A substitutional Mn impurity at the Ga site (Mn(Ga)) in Ga2SbAs (space group I-42d, #122) was studied in ML-DD-RSH-CAM (remark: further charges may be stable), where its acceptor ionization energy (0/-) equals 0.13 eV. Within ML-DFT-HSE06, the Cu3Se4O10Cl2(021) surface (space group C2/m, #12) (from the bulk band edges) is found to have an IP of 7.64 eV. Within ML-r2SCAN+rVV10, K2ZrSi3O9 (space group P63/m) is found to have an effective mass of holes of 3.9 m_e. Within ML-DFT-r2SCAN, Sn4Co2In5 (space group P2/m, #10) is found to have a predicted band gap E_g of 0.00 eV. Within ML-DFT-r2SCAN, Li8Cu5 (space group I-43m) is found to have a bulk elastic modulus of 40.3 GPa. the LaIn2(150) surface (space group Cmmm, #65) was studied in ML-DFT-r2SCAN, where its surface energy per unit area equals 0.82 J/m2. Sr2TaVO6 (space group P21/c, #14) was studied in ML-r2SCAN+U, where its predicted band gap E_g equals 1.10 eV. A substitutional Mn impurity at the Te site (Mn(Te)) in BeTe (space group F-43m, #216) was studied in ML-DFT-HSE06 (remark: further charges may be stable), where its acceptor ionization energy (0/-) equals 1.18 eV. the β-Al0.75Ga1.25O3/β-AlGaO3 heterojunction on β-Al0.5Ga1.5O3(010) was studied in an ML model of a dielectric-dependent hybrid+SOC (remark: this method failed a lab check), where its CBO (β-AlGaO3 relative to β-Al0.75Ga1.25O3) equals 0.32 eV. Within ML-r2SCAN+rVV10, amorphous Si0.88Mg0.12O1.1N0.52 (remark: a learned potential made the glass) is found to have a ρ of 2.63 g/cm^3. A neutral O vacancy (V(O)) in GdAlTeO6 (space group P-31c, #163) (O-rich) was studied in ML-DFT-r2SCAN, where its formation enthalpy equals 3.51 eV. monoclinic Ni3Sn4(100) deposited on orthorhombic CsCuO(110) was studied in ML-r2SCAN+rVV10 (remark: this method failed a lab check), where its ideal work of separation equals 0.74 J/m2. LiFe2Al3Si2O10(OH)2 (space group P1) was studied in ML-r2SCAN+U, where its electron band mass equals 0.76 m_e. a MgAl/a-Al2O3 gate stack was studied in ML-DFT-r2SCAN (remark: a learned potential made the glass), where its unrelaxed interfacial separation energy per unit area equals 1.66 J/m2. Within ML-DFT-r2SCAN, the (100) surface of UO2Br2 (space group Pnma) (from the bulk band edges) is found to have an IP of 7.52 eV. Within an ML model of the study of adsorption in HSE06 (starting from r2SCAN+rVV10's structures), the Ir4Ge3Te5(010) surface (space group Pca21, #29) is found to have a HSE06-calculated oxygen adsorption energy ΔE_O of 1.76 eV.